- Ga5Mn2Sc [I4/mmm]: ML-r2SCAN predicted band gap 0.00 eV
- AgCu2P2Y [P-3m1]: ML-r2SCAN predicted band gap 0.00 eV
- GaNi7Zn4 [P-3m1]: ML-r2SCAN predicted band gap 0.00 eV
- Ag3KSe2 [C2/m]: ML-r²SCAN+rVV10 predicted band gap 0.30 eV
- Ti2VZn2 [Pmmm]: ML-r2SCAN predicted band gap 0.00 eV
- La2Cr2Si2N [C2/m]: ML-r2SCAN predicted band gap 0.00 eV
- CsYMgTe3 [Cmcm]: ML-r2SCAN predicted band gap 2.14 eV
- Na15Ta3Ti2Te20 [P-42m]: ML-r2SCAN predicted band gap 1.04 eV
- Fe8Nb7O48P8V [P1]: ML-r2SCAN predicted band gap 0.34 eV
- ClF·HF [P21/m]: ML-r2SCAN predicted band gap 3.41 eV
- GeAs4P8Pd2S21 [P-3m1]: ML-r²SCAN+rVV10 predicted band gap 1.03 eV
- Be3H2 [R-3c]: ML-r2SCAN predicted band gap 0.30 eV
- Ag4In3Zn2 [Amm2]: ML-r2SCAN predicted band gap 0.00 eV
- Pr2Pt3Rh [P63/mmc]: ML-r2SCAN (remark: 4f levels left out) predicted band gap 0.00 eV
- Al2Lu2O42Si3V12 [P21/c]: ML-r2SCAN predicted band gap 2.98 eV
- O9W8 [Fddd]: ML-r2SCAN predicted band gap 0.00 eV